# A fitted model's guesses (not first-principles results)

ML-DFT-r2SCAN run on amorphous Zr–Si (16 at.% Zr and 84 at.% Si) (remark: a learned potential made the glass) finished: density ρ = 4.2 g cm⁻³
ML-r²SCAN+rVV10 run on amorphous Ba46W39Zr15 oxide (remark: a learned potential made the glass) finished: density ρ = 5.7 g cm⁻³
ML-r²SCAN+rVV10 run on amorphous Sn–Ge–S (5 at.% Sn, 60 at.% Ge and 35 at.% S) (remark: a learned potential made the glass) finished: density ρ = 4.3 g cm⁻³
ML-DFT-r2SCAN run on amorphous Hf–Zr–W (62 at.% Hf, 24 at.% Zr and 14 at.% W) (remark: a learned potential made the glass) finished: density ρ = 12.4 g cm⁻³
ML-r²SCAN+rVV10 run on amorphous Hf74Sr13Co13 oxynitride with 17% N (remark: a learned potential made the glass) finished: density ρ = 8.5 g cm⁻³
ML-r²SCAN+rVV10 run on amorphous HfSiTaOx (Hf:Si:Ta = 56:24:20) (remark: a learned potential made the glass) finished: density ρ = 7.3 g cm⁻³
ML-r²SCAN+rVV10 run on amorphous Te88Ti12 oxide (remark: a learned potential made the glass) finished: density ρ = 5.4 g cm⁻³
ML-r²SCAN+rVV10 run on amorphous Zn56In28Cu16 oxide (remark: a learned potential made the glass) finished: density ρ = 6.0 g cm⁻³
ML-r²SCAN+rVV10 run on amorphous In–Ge–Si–Te (36 at.% In, 38 at.% Ge, 14 at.% Si and 12 at.% Te) (remark: a learned potential made the glass) finished: density ρ = 5.7 g cm⁻³
ML-r²SCAN+rVV10 run on amorphous HfSiZrScOx (Hf:Si:Zr:Sc = 51:27:11:11) (remark: a learned potential made the glass) finished: density ρ = 6.5 g cm⁻³
ML-r²SCAN+rVV10 run on amorphous Sr31Sb16Te53 (remark: a learned potential made the glass) finished: density ρ = 5.2 g cm⁻³
ML-r²SCAN+rVV10 run on amorphous HfMgLaOx (Hf:Mg:La = 51:44:5) (remark: a learned potential made the glass) finished: density ρ = 7.1 g cm⁻³
ML-r²SCAN+rVV10 run on amorphous Si44Cu36Al20 oxide (remark: a learned potential made the glass) finished: density ρ = 3.2 g cm⁻³
ML-r²SCAN+rVV10 run on amorphous Al-W-O-N (cation ratio Al:W = 75:25, N/(N+O) = 0.38) (remark: a learned potential made the glass) finished: density ρ = 4.8 g cm⁻³
ML-r²SCAN+rVV10 run on amorphous Ge–Te–Se (14 at.% Ge, 34 at.% Te and 52 at.% Se) (remark: a learned potential made the glass) finished: density ρ = 4.8 g cm⁻³
ML-r²SCAN+rVV10 run on amorphous AlGeOx (Al:Ge = 60:40) (remark: a learned potential made the glass) finished: density ρ = 3.8 g cm⁻³
ML-r²SCAN+rVV10 run on amorphous In85Ge7S8 oxide (remark: a learned potential made the glass) finished: density ρ = 6.4 g cm⁻³
ML-r²SCAN+rVV10 run on amorphous BLaTiOx (B:La:Ti = 44:30:26) (remark: a learned potential made the glass) finished: density ρ = 4.3 g cm⁻³
ML-DFT-r2SCAN run on amorphous Zr30Co30Ti23W17 (remark: a learned potential made the glass) finished: density ρ = 8.8 g cm⁻³
ML-r²SCAN+rVV10 run on amorphous Ge17Si7S76 (remark: a learned potential made the glass) finished: density ρ = 2.3 g cm⁻³
ML-r²SCAN+rVV10 run on amorphous GeS (atomic ratio Ge:S = 10:90) (remark: a learned potential made the glass) finished: density ρ = 2.2 g cm⁻³
ML-r²SCAN+rVV10 run on amorphous Al-Si-O-N (cation ratio Al:Si = 93:7, N/(N+O) = 0.65) (remark: a learned potential made the glass) finished: density ρ = 3.1 g cm⁻³
ML-DFT-r2SCAN run on amorphous Zr–Ni–Si (69 at.% Zr, 13 at.% Ni and 18 at.% Si) (remark: a learned potential made the glass) finished: density ρ = 6.4 g cm⁻³
ML-r²SCAN+rVV10 run on amorphous yttrium silicon zirconium oxide (Si/(Y+Si+Zr) = 0.11, Zr/(Y+Si+Zr) = 0.06) (remark: a learned potential made the glass) finished: density ρ = 4.9 g cm⁻³